A fitted model's guesses:

Hf5Al2P (Cmmm, no. 65) by ML-r²SCAN -> interband ε2 (1.25 eV) 26
SrMg9Zn2 (I41/amd) by ML-r²SCAN -> interband ε2 (1.25 eV) 55
Ca2InZn3Sn4 (P-4m2, no. 115) by ML-r²SCAN -> interband ε2 (1.25 eV) 17
NiPdP (P4/nmm, no. 129) by ML-r²SCAN -> interband ε2 (1.25 eV) 17
MgZnSn (P63mc) by ML-r²SCAN -> interband ε2 (1.25 eV) 14
In2RhGe (R3m, no. 160) by ML-r²SCAN -> interband ε2 (1.25 eV) 29
La3NiAl5 (P-62m, no. 189) by ML-r²SCAN -> interband ε2 (1.25 eV) 32
Ba16MgAgPt3Rh3 (P1, no. 1) by ML-r2SCAN+rVV10 -> interband ε2 (1.25 eV) 18
CaYRu4Ge4 (P2/m) by ML-r²SCAN -> interband ε2 (1.25 eV) 20
Al3Rh4La (R-3m, no. 166) by ML-r²SCAN -> interband ε2 (1.25 eV) 29
La4PtAg5 (P4/mmm, no. 123) by ML-r²SCAN -> interband ε2 (1.25 eV) 18
ScZnSr2Ga2 (P-3m1, no. 164) by ML-r²SCAN -> interband ε2 (1.25 eV) 21
La2Rh4AlSn3 (P-4m2, no. 115) by ML-r²SCAN -> interband ε2 (1.25 eV) 21
Ni2Al3 (P-3m1, no. 164) by ML-r²SCAN -> interband ε2 (1.25 eV) 14
Sr3Ag2Bi (P4/mmm, no. 123) by ML-r²SCAN -> interband ε2 (1.25 eV) 14
U2SbN2 (P-3m1, no. 164) by ML-r²SCAN -> interband ε2 (1.25 eV) 18
ScAu8Zn4 (I4/mmm, no. 139) by ML-r²SCAN -> interband ε2 (1.25 eV) 34
Y6Cu16Al7 (Fm-3m, no. 225) by ML-r²SCAN -> interband ε2 (1.25 eV) 33
Sr2RhZn3V4 (P2221, no. 17) by ML-r²SCAN -> interband ε2 (1.25 eV) 28
Zn3MoIr2Pt6 (C2/m, no. 12) by ML-r²SCAN -> interband ε2 (1.25 eV) 52
CuZn4Ga3 (C2/m, no. 12) by ML-r²SCAN -> interband ε2 (1.25 eV) 49
ZrCo2Pd8 (Immm) by ML-r²SCAN -> interband ε2 (1.25 eV) 37
Co5Si (R32, no. 155) by ML-r²SCAN -> interband ε2 (1.25 eV) 36
Ba6Au2Zn (Fmmm, no. 69) by ML-r2SCAN+rVV10 -> interband ε2 (1.25 eV) 19
MgZn3Fe2Co6 (P42/m) by ML-r²SCAN -> interband ε2 (1.25 eV) 27
Pd4Ag3Mg (I4/mmm) by ML-r²SCAN -> interband ε2 (1.25 eV) 22
Mn11Al4Cu18Bi2 (P4mm, no. 99) by ML-r²SCAN -> interband ε2 (1.25 eV) 32
Sr2Ag4InSn3 (P-4m2) by ML-r²SCAN -> interband ε2 (1.25 eV) 18
Ti6Rh5Ga (R32, no. 155) by ML-r²SCAN -> interband ε2 (1.25 eV) 40
Tb2PdAg (Fm-3m, no. 225) by ML-r²SCAN -> interband ε2 (1.25 eV) 8
CaNa6Zn4 (P-6m2, no. 187) by ML-r²SCAN -> interband ε2 (1.25 eV) 17
LiV2 (P-3m1, no. 164) by ML-r²SCAN -> interband ε2 (1.25 eV) 33